Surrogate-model predictions

At the ML-estimated HSE06 level, C substituting for La beside an As atom occupying a La site in hexagonal La2O3 (remark: shallow levels aren't counted) shows a ε(-5/-7) measured down from the conduction band edge of 0.59 eV.
At the ML-estimated HSE06 level, As substituting for O paired with an extra, interstitial H atom in α-Al2O3 shows an energy gain upon As_O(0) + H_i(+1) → As_O–H_i(+1) of 0.71 eV.
According to surrogate HSE06, substitutional lithium on the gallium sublattice next to an O_i interstitial in hexagonal GaN has a binding energy (positive if they attract) (Li_Ga(-2) + O_i(0) → Li_Ga–O_i(-2)) of 0.77 eV.
At the surrogate HSE06 level, I on O's site next to Sr on Sn's site in litharge-type SnO shows a pair binding energy at total charge +1 of 0.14 eV.
At the estimated HSE06 level, the nearest-neighbour configuration of the P-on-Se substitution and Zr on the W sublattice in 2H-WSe2 shows a neutral-state association energy of 0.28 eV.
At the estimated HSE06 level, Hf on Ti's site next to Sc on Ti's site in rutile TiO2 (remark: shallow levels aren't counted) shows a +1/0 thermodynamic level below the CBM of 3.07 eV.
According to ML-HSE06, the 1NN complex of a single Se atom replacing O with one Si atom in place of a host Ga atom in β-Ga2O3 (remark: shallow levels aren't counted) has a ε(+6/+5) above the valence band maximum of 0.05 eV.
At the surrogate HSE06 level, substitutional sodium on the indium sublattice beside a beryllium atom occupying a gallium site in CuAu-I ordered InGaAs2 [P-4m2] (an ordered alloy) (remark: shallow levels aren't counted) shows a ε(-1/-2) − E_V of 0.31 eV.